Q: What does ML-r2SCAN shifted to the HSE06 gap give for ZnDy8Ca7I8O48 (space group P-31c)?
A: The ideal PCE at 0.5 μm absorber thickness (direct transitions only) is 0 %.

Task: estimate the ML-r²SCAN result for SrYTi (space group C2/m).
Answer: ratio of absorption cross-section to particle volume for a small sphere suspended in water at wavelengths of 700 to 1350 nm 6.2 μm²/μm³

Q: What does ML-r2SCAN+rVV10 give for TeAs2Se2 (space group Fm-3m)?
A: The elastic tensor component C44 is 18 GPa.

Task: estimate the ML-r²SCAN result for Pt5PdNi4 (space group P4/mmm).
Answer: visible transmittance T_vis at a film thickness of 10 nm 19 %

Q: What does ML-r2SCAN shifted to the HSE06 gap give for NbLi5O4 (space group P21/m)?
A: The direct optical absorption coefficient α at λ = 589 nm is 3 per μm.

Task: estimate the ML-r²SCAN result for Al3Ga4MgCa2 (space group P-4m2).
Answer: lowest bulk plasmon energy 13 eV

Task: estimate the ML-r2SCAN+rVV10 result for C16H12InZn6S4 (space group P21/c).
Answer: elastic tensor component C66 24 GPa

Task: estimate the ML-r²SCAN result for Y3AgZn3Sn2 (space group P-62m).
Answer: −Re(ε)/Im(ε) at a wavelength of 633 nm 0.0